Properties predicted by machine learning for possibly hypothetical materials (not simulated directly)

ML-r2SCAN+rVV10 run on hexagonal Ti(10-11) with an orthorhombic SrRuO3(010) overlayer (remark: this method failed a lab check) finished: work of separation = 6.8 J/m²
ML-r2SCAN+rVV10 run on orthorhombic LaScO3(100) with a cubic YZn(100) overlayer (remark: this method failed a lab check) finished: work of separation = 1.8 J/m²